However they are worded, all statements below give machine-learned estimates of the named method's results, not calculations or measurements. Some random noise has been added.

This section concerns a single Ge atom replacing Si at the Ta/Si(110) interface (remark: an idealized interface), whose dopant segregation energy (best interface site relative to the semiconductor interior, negative if the interface is preferred) in surrogate r2SCAN is 0.1 eV.
This section concerns a single Ta interstitial at the boundary between SiGe(001) and a film of Ca5Ge3 (remark: an idealized interface), whose segregation energy per dopant atom in surrogate r2SCAN is -1.2 eV.
The surrogate HSE06 result for the incremental binding energy (separate cluster and interstitial minus the combined complex, all neutral) of a vacancy whose nearest neighbours include one Ga in germanium with an extra Li atom between lattice sites attached is 1.79 eV.
The surrogate r2SCAN prediction for the relaxed work of separation (impurity left on the energetically preferred surface) of Ca(111) on Al-ended V2AlC(0001) (211 MAX structure) with Cl at 1.14 monolayer coverage between them (remark: not checked against measurements) is 0.56 J/m².
Property: defect-pair binding energy (all species neutral, positive for attraction); system: the Al_i defect next to one Al atom in an interstitial position in rhombohedral LaAlO3; surrogate HSE06 value: 0.0 eV.
For the relaxed work of separation for Al(001) in contact with orthorhombic perovskite-type LaScO3(100) across an interface containing 13.1 atoms of B per square nanometre (remark: not checked against measurements), the surrogate r2SCAN value is about 1.43 J/m2.
Result for SiGe with the Nb-on-Si substitution sitting right next to Ba at a site normally held by Ge, surrogate HSE06 level, neutral binding energy (referenced to the two isolated neutral defects, positive if pairing is favoured): 3.4 eV.
Surrogate r2SCAN | one Zn atom in place of a host Si atom at the interface of Si(110) with an overlayer of Cu (remark: an idealized interface) | segregation energy per dopant atom | about -1.36 eV
